Predictions of a model fitted to DFT for real and hypothetical materials (not calculations).

ML-r²SCAN and r²SCAN+rVV10 run on TlAuCl3 (space group I4/mmm) finished: ionic dielectric constant = 9
ML-DFT (r2SCAN) run on BaBr2C2Ca2O6 (space group Cmcm) finished: ionic dielectric constant = 5
ML-r²SCAN and HSE06 run on BaCa3Cu2Te6 (space group Cm) finished: ionic dielectric constant = 8
ML-DFT (r2SCAN) run on yttrium(III) phosphate (space group I41/amd) finished: ionic dielectric constant = 5
ML-DFT (r2SCAN) run on AlAsS (space group P213) finished: ionic dielectric constant = 5
ML-DFT (r2SCAN) run on BeS (space group R3m) finished: ionic dielectric constant = 2.0
ML-r²SCAN+U and HSE06 run on Mg2O8Ta2Zn (space group P1) finished: ionic dielectric constant = 13
ML-r²SCAN and r²SCAN+rVV10 run on Ag2BaS2SnTe2 (space group C2) finished: ionic dielectric constant = 7